Neural-network predictions:

[ML-r2SCAN+U] ZrPO4 (Cmcm): mean sound speed = 4.26 km/s
[ML-r2SCAN+U and HSE06] CeSiLaO5 (P31): largest thickness coupling k2 = 0.75 %
[ML-r2SCAN+U] pyrochlore Hg2Mn2SF6: Curie Weiss temperature = -40 K
[ML-DFT-r2SCAN] CaZn11 (I41/amd): interband ε2 (2 eV) = 44.9
[ML-r2SCAN+rVV10 shifted to the HSE06 gap] Cs2AgAs (P213): predicted onset above band gap = 0.197 eV
[ML-r2SCAN+rVV10] Sr2YVAs4 (P2/m): elastic constant (C66) = 41.0 GPa
[ML-r2SCAN+U shifted to the HSE06 gap] Ce2TeF4 (P-1): birefringence at 589 nm = 0.165
[ML-DFT-r2SCAN] Sr3Ag2Zn9 (Immm): reflectance (633 nm) = 69.1 %